# Neural-network predictions for possibly hypothetical materials

Calculations on triclinic Sn$_{4}$CeO$_{10}$(112) surface (No. 2) (from the bulk band edges) with ML-r2SCAN yield an ionization potential (IP) of 7.66 eV.

With ML-r2SCAN, we obtain for trigonal AgY$_{2}$KO$_{4}$(01$\bar{1}$1) surface (No. 164) (from the bulk band edges) an ionization potential (IP) of 4.17 eV.

Calculations on the (010) surface of Y2TiZnN3O12 (P21/c) (from the bulk band edges) with ML-HSE06 yield an ionization potential (IP) of 6.77 eV.

Calculations on tetragonal ZnCu$_{2}$Ca$_{2}$O$_{2}$S$_{2}$(101) surface (No. 139) (from the bulk band edges) with ML-r2SCAN yield an ionization potential (IP) of 3.90 eV.

Calculations on orthorhombic MgCu$_{2}$SiS$_{4}$(010) surface (No. 31) (from the bulk band edges) with ML-r2SCAN yield an ionization potential (IP) of 5.31 eV.

With ML-r²SCAN+U, we obtain for orthorhombic CuNdO$_{3}$(211) surface (No. 57) (from the bulk band edges) (remark: 4f levels left out) an ionization potential (IP) of 6.16 eV.

With ML-r2SCAN, we obtain for tetragonal thorium silicate(101) surface (No. 141) (from the bulk band edges) an ionization potential (IP) of 5.20 eV.

Calculations on monoclinic Zn$_{3}$Sc$_{9}$Y$_{7}$N$_{18}$(001) surface (No. 11) (from the bulk band edges) with ML-r2SCAN yield an ionization potential (IP) of 3.75 eV.

Calculations on a (010)-oriented monoclinic Na3HoCl6 surface (P2_1/c) (from the bulk band edges) with ML-HSE06 (remark: 4f levels left out) yield an ionization potential (IP) of 8.75 eV.

Calculations on the (010) surface of La4MgTe7 (Cm) (from the bulk band edges) with ML-r2SCAN yield an ionization potential (IP) of 4.76 eV.

With ML-HSE06, we obtain for trigonal Hf$_{3}$Pt$_{4}$S$_{14}$(0001) surface (No. 147) (from the bulk band edges) an ionization potential (IP) of 6.74 eV.

With ML-r2SCAN, we obtain for triclinic In$_{2}$CaRa$_{3}$O$_{8}$(101) surface (No. 1) (from the bulk band edges) an ionization potential (IP) of 3.90 eV.